Surrogate-model predictions

monoclinic HfO2 (space group P21/c), nearest-neighbour configuration of a single O vacancy and substitutional Be on the Hf site; surrogate HSE06; complex binding energy for total charge +2: 1.67 eV
α-Al2O3 (space group R-3c), B replacing an Al atom next to K at an Al site; ML-estimated HSE06; binding energy (positive if they attract) (Fermi level at the conduction band's bottom): -0.48 eV
w-AlN, Ga_Al-Na_Al pair; surrogate HSE06; binding energy for Ga_Al(0) + Na_Al(+1) → Ga_Al–Na_Al(+1): 0.06 eV
cubic GaAs, Ba in place of one Ga atom paired with a V_Ga vacancy; ML-HSE06; association energy for Ba_Ga(0) + v_Ga(0) → Ba_Ga–v_Ga(0): 1.68 eV
wurtzite GaN, nearest-neighbor pair of interstitial Fe and substitutional Li on the Ga sublattice; ML-HSE06; binding energy of the 0 complex: 2.89 eV
HfZrO4 (space group Pc), Ba on Zr's site next to F on O's site, an ordered alloy; ML-HSE06; binding energy (positive if they attract) (between neutral defects): 4.29 eV
β-Ga2O3, Cd_Ga-La_Ga complex; ML-HSE06; binding energy (positive if they attract) (Cd_Ga(0) + La_Ga(0) → Cd_Ga–La_Ga(0)): 0.24 eV
diamond cubic Si (space group Fd-3m), one N atom in an interstitial position adjacent to B substituting for Si; ML-predicted HSE06; binding energy (positive if they attract) (B_Si(-1) + N_i(+1) → B_Si–N_i(0)): 1.24 eV
InGaZnO4 (space group P2/m), S_O substitution beside Re at a Ga site, an ordered alloy; ML-estimated HSE06; binding energy when E_F lies at the valence band's top: -2.8 eV